# Predictions of a model fitted to DFT for possibly hypothetical materials

non-crystalline Ge$_{45}$Si$_{21}$Sb$_{34}$ (at.%) | ML-r2SCAN with HSE06's shift (remark: a learned potential made the glass; this method failed a lab check) | predicted Tauc gap 0.42 eV
amorphous Ba74Al26 oxide | ML-r2SCAN with HSE06's shift (remark: a learned potential made the glass; this method failed a lab check) | predicted Tauc gap 4.12 eV
non-crystalline SiO$_{2}$–MgO–ZrO$_{2}$ (57 mol% SiO$_{2}$, 38 mol% MgO, 5 mol% ZrO$_{2}$) | ML-r2SCAN with HSE06's shift (remark: a learned potential made the glass; this method failed a lab check) | predicted Tauc gap 5.89 eV
non-crystalline Hf$_{9}$In$_{8}$Te$_{20}$Se$_{63}$ (at.%) | ML-r2SCAN with HSE06's shift (remark: a learned potential made the glass; this method failed a lab check) | predicted Tauc gap 1.08 eV
non-crystalline ZrO$_{2}$-SiO$_{2}$-HfO$_{2}$ (molar ratio 76:19:5) | ML-r2SCAN with HSE06's shift (remark: a learned potential made the glass; this method failed a lab check) | predicted Tauc gap 5.24 eV
non-crystalline SnO$_{2}$–In$_{2}$O$_{3}$–GeO$_{2}$ (62.1 mol% SnO$_{2}$, 13 mol% In$_{2}$O$_{3}$, 24.9 mol% GeO$_{2}$) | ML-r2SCAN with HSE06's shift (remark: a learned potential made the glass; this method failed a lab check) | predicted Tauc gap 2.40 eV
non-crystalline Zn$_{18}$As$_{12}$Se$_{70}$ (at.%) | ML-r2SCAN with HSE06's shift (remark: a learned potential made the glass; this method failed a lab check) | predicted Tauc gap 1.49 eV
amorphous Si64P18Li18 oxide | ML-r2SCAN with HSE06's shift (remark: a learned potential made the glass; this method failed a lab check) | predicted Tauc gap 7.46 eV
amorphous Al69Mg22Ti9 oxide | ML-r2SCAN with HSE06's shift (remark: a learned potential made the glass; this method failed a lab check) | predicted Tauc gap 4.45 eV
non-crystalline As$_{20}$Sb$_{45}$Te$_{28}$S$_{7}$ (at.%) | ML-r2SCAN with HSE06's shift (remark: a learned potential made the glass; this method failed a lab check) | predicted Tauc gap 0.46 eV
amorphous Y60Al40 oxide | ML-r2SCAN with HSE06's shift (remark: a learned potential made the glass; this method failed a lab check) | predicted Tauc gap 5.55 eV
amorphous Ta54Bi46 oxide | ML-r2SCAN with HSE06's shift (remark: a learned potential made the glass; this method failed a lab check) | predicted Tauc gap 4.02 eV
non-crystalline BaO–Al$_{2}$O$_{3}$–SiO$_{2}$ (46.7 mol% BaO, 19.8 mol% Al$_{2}$O$_{3}$, 33.5 mol% SiO$_{2}$) | ML-r2SCAN with HSE06's shift (remark: a learned potential made the glass; this method failed a lab check) | predicted Tauc gap 5.64 eV
non-crystalline HfO$_{2}$–SrO (68 mol% HfO$_{2}$, 32 mol% SrO) | ML-r2SCAN with HSE06's shift (remark: a learned potential made the glass; this method failed a lab check) | predicted Tauc gap 5.50 eV
non-crystalline Ge$_{27}$As$_{22}$Se$_{51}$ (at.%) | ML-r2SCAN with HSE06's shift (remark: a learned potential made the glass; this method failed a lab check) | predicted Tauc gap 1.30 eV
non-crystalline SiO$_{2}$–La$_{2}$O$_{3}$ (92.5 mol% SiO$_{2}$, 7.5 mol% La$_{2}$O$_{3}$) | ML-r2SCAN with HSE06's shift (remark: a learned potential made the glass; this method failed a lab check) | predicted Tauc gap 6.63 eV